Neural-network predictions for known or invented materials (not calculations).

K2CeTe3 (space group #12); ML-DFT-r2SCAN; isotropic average of the lattice thermal conductivity tensor at 300 K without isotopic disorder (phonon Boltzmann equation, r2SCAN meta-GGA): 1.2 W/mK
amorphous B0.34Si0.33Al0.33OxNy (N/(N+O) = 0.5); ML-r²SCAN+rVV10 (remark: a learned potential made the glass); formation energy: -1.9 eV/atom